1. monoclinic Al8 Bi2 Ca1 O21 Te1 Ti1 (space group Cm, no. 8), evaluated at temperature T = 300 K: ML-DFT (r2SCAN) isotopically pure lattice thermal conductivity 5.4 W/(m K)
2. Mn2Fe8Ga3Al2Ge (space group P4mm), (110) surface: ML-DFT (r2SCAN) surface energy 1.60 J/m2
3. orthorhombic As4 Be5 K2 (space group Cmcm, no. 63): ML-hybrid DFT (HSE06) estimated band gap 1.67 eV
4. Ru4Rh4Pt (space group I4/mmm): ML-DFT (r2SCAN) shear modulus 178 GPa
5. SiGe(100) covered by Yb<sub>3</sub>Si<sub>5</sub>: ML-r2SCAN with HSE06 band edges (remark: this method failed a lab check) electron barrier 0.36 eV
6. amorphous Y49Hf27Na17Te7 oxide: ML-r2SCAN with HSE06's shift (remark: a learned potential made the glass; this method failed a lab check) estimated Tauc gap 4.63 eV
7. monoclinic Al5 Ca2 Mg4 N9 (space group C2/c, no. 15): ML-DD-r2SCANH with spin-orbit coupling estimated band gap 4.71 eV
8. SiSbSe glass (atomic ratio Si:Sb:Se = 6:30:64): an ML model of a learned potential density 4.80 g/cm³
9. Y(0001) on a ZrSiO<sub>4</sub>(101) substrate: ML-r2SCAN+rVV10 with HSE06 band edges electron barrier 1.61 eV
10. HfS<sub>2</sub> monolayer/In(101) interface: ML-r2SCAN+rVV10 with HSE06 band edges (remark: this method failed a lab check) electron barrier 0.24 eV
11. rhombohedral Cd1 In1 P1 Se1 (space group R3m, no. 160), Sn on the In site: ML-hybrid DFT (HSE06) (remark: further charges may be stable) transition level above valence band (0/-1) 1.71 eV
12. ZnGa2O4 (space group Imma), Zn migration by the interstitial mechanism, charge: 2, path: the easiest: ML-HSE06 on a learned potential's paths migration barrier 0.07 eV